Surrogate-model predictions

bixbyite In2O3, Re on In's site next to S on O's site by ML-predicted HSE06 (remark: shallow levels aren't counted) -> +4/+3 transition level relative to the CBM (downward) 1.31 eV
4H-SiC [P63mc], nearest-neighbour configuration of a single Be atom replacing Si and the Sb_C substitutional defect by surrogate HSE06 (remark: shallow levels aren't counted) -> +1/0 level below the conduction band minimum 2.49 eV
wurtzite BeO [P63mc], Lu_Be-Ti_Be complex by ML-estimated HSE06 (remark: shallow levels aren't counted) -> distance of the +2/+1 level below the conduction band 4.98 eV
rock-salt MgO, Zr_Mg substitutional defect directly beside the K interstitial by ML-predicted HSE06 (remark: shallow levels aren't counted) -> charge transition level (+3/+2) below the conduction band minimum 2.28 eV